# Approximate values from a learned model (not simulated directly)

YCu2ScTeSe3 (Pm), interstitial In by an ML model of the study of a defect (r²SCAN, against HSE06's band edges) (remark: further charges may be stable) → defect formation energy (DFE) with E_F at the center of the band gap, under defect-favoring growth conditions 2.08 eV
Be27PoS26 (P3m1), Y on Po's site, in the growth that favours it most by ML-r²SCAN+rVV10 with HSE06 band edges (remark: further charges may be stable) → midgap formation energy 3.17 eV
DyPS4 (I4_1/acd), Pr_Dy, optimal growth conditions for forming the defect by ML-r²SCAN with HSE06 band edges (remark: further charges may be stable) → midgap formation energy -0.07 eV
Sr2TeF2 (I4/mmm), O_F, optimal growth conditions for forming the defect by ML-r²SCAN with HSE06 band edges (remark: further charges may be stable) → midgap formation energy -0.68 eV
RaSnO3 (Pm-3m), Ra on Sn's site, in the growth that favours it most by ML-r²SCAN with HSE06 band edges (remark: further charges may be stable) → midgap formation energy 6.15 eV
YNiSb (F-43m), O on Sb's site, in the growth that favours it most by ML-r²SCAN with HSE06 band edges (remark: further charges may be stable) → midgap formation energy 4.66 eV
pyrochlore Lu2Sn2O7, Al_Sn, optimal growth conditions for forming the defect by ML-r²SCAN with HSE06 band edges (remark: further charges may be stable) → midgap formation energy 0.39 eV
Ba5SrO6 (C2/m), F on O's site, in the growth that favours it most by ML-r²SCAN with HSE06 band edges (remark: further charges may be stable) → midgap formation energy -1.37 eV
SrAs (P-62m), Se_As, optimal growth conditions for forming the defect by ML-r²SCAN+rVV10 with HSE06 band edges (remark: further charges may be stable) → midgap formation energy 0.80 eV
RbBSe3 (P2_1/c), Cl_Se, optimal growth conditions for forming the defect by ML-r²SCAN+rVV10 with HSE06 band edges (remark: further charges may be stable) → midgap formation energy 1.33 eV
CaIn2O4 (Fd-3m), Cl_O, optimal growth conditions for forming the defect by ML-r²SCAN with HSE06 band edges (remark: further charges may be stable) → midgap formation energy 0.11 eV
orthorhombic CdP2, Se_P, optimal growth conditions for forming the defect by ML-r²SCAN with HSE06 band edges (remark: further charges may be stable) → midgap formation energy 1.34 eV
NaZnP (P4/nmm), Ce_Zn, optimal growth conditions for forming the defect by ML-r²SCAN with HSE06 band edges (remark: further charges may be stable) → midgap formation energy 2.41 eV
Ga3AlAs4 (P-43m), Cr on Ga's site, in the growth that favours it most by ML-r²SCAN with HSE06 band edges (remark: further charges may be stable) → midgap formation energy 1.37 eV
CuInSnSe4 (I-4), Ga_i by an ML model of the study of a defect (r²SCAN, against HSE06's band edges) (remark: further charges may be stable) → defect formation energy (DFE) with E_F at the center of the band gap, under defect-favoring growth conditions 1.72 eV
CuGe2P3 (Cc), H_i by an ML model of the study of a defect (r²SCAN, against HSE06's band edges) (remark: further charges may be stable) → defect formation energy (DFE) with E_F at the center of the band gap, under defect-favoring growth conditions 1.61 eV
VO(AsO4) (Cc), H_i by an ML model of the study of a defect (r²SCAN, against HSE06's band edges) (remark: further charges may be stable) → defect formation energy (DFE) with E_F at the center of the band gap, under defect-favoring growth conditions -0.42 eV
SrSb2F12 (P-1), O_F, optimal growth conditions for forming the defect by ML-r²SCAN+rVV10 with HSE06 band edges (remark: further charges may be stable) → midgap formation energy 2.02 eV
Ag2In2TeSe3 (C2), V_Se, optimal growth conditions for forming the defect by ML-r²SCAN with HSE06 band edges (remark: further charges may be stable) → midgap formation energy 1.48 eV
WN2 (P-6m2), C_N by an ML model of the study of a defect (r²SCAN, against HSE06's band edges) (remark: further charges may be stable) → defect formation energy (DFE) with E_F at the center of the band gap, under defect-favoring growth conditions 0.80 eV
Rb2YBiS4 (P2/m), Y on S's site, in the growth that favours it most by ML-r²SCAN+rVV10 with HSE06 band edges (remark: further charges may be stable) → midgap formation energy 3.75 eV
RaNd4GeTePdO14 (P-1), Sr_Pd, optimal growth conditions for forming the defect by ML-r²SCAN with HSE06 band edges (remark: further charges may be stable) → midgap formation energy 2.49 eV
β-SiB3, Al_Si by an ML model of the study of a defect (r²SCAN, against HSE06's band edges) (remark: further charges may be stable) → defect formation energy (DFE) with E_F at the center of the band gap, under defect-favoring growth conditions 1.19 eV
Mg3BeS4 (Pmn2_1), Mg_i, optimal growth conditions for forming the defect by ML-r²SCAN with HSE06 band edges (remark: further charges may be stable) → midgap formation energy 1.44 eV
HgGa4P4Se (R3m), Ni_Ga, optimal growth conditions for forming the defect by ML-r²SCAN with HSE06 band edges (remark: further charges may be stable) → midgap formation energy 1.28 eV
CdMg2Se3 (Fdd2), In on Cd's site, in the growth that favours it most by ML-r²SCAN with HSE06 band edges (remark: further charges may be stable) → midgap formation energy -0.24 eV
BaZnAl2S5 (P21), interstitial Al, in the growth that favours it most by ML-r²SCAN with HSE06 band edges (remark: further charges may be stable) → midgap formation energy 2.09 eV
BeSnP2 (I-42d), interstitial In, in the growth that favours it most by ML-r²SCAN with HSE06 band edges (remark: further charges may be stable) → midgap formation energy 4.03 eV
Sr3PdSb2 (Pnma), V_Sb, optimal growth conditions for forming the defect by ML-r²SCAN with HSE06 band edges (remark: further charges may be stable) → midgap formation energy 1.52 eV
YSF (Pnma), F_S, optimal growth conditions for forming the defect by ML-r²SCAN with HSE06 band edges (remark: further charges may be stable) → midgap formation energy 0.14 eV
chalcopyrite CuAlTe2, Zn_Cu, optimal growth conditions for forming the defect by ML-r²SCAN+rVV10 with HSE06 band edges (remark: further charges may be stable) → midgap formation energy 0.89 eV
LiGeSe2 (P-1), As on Se's site, in the growth that favours it most by ML-r²SCAN with HSE06 band edges (remark: further charges may be stable) → midgap formation energy 0.82 eV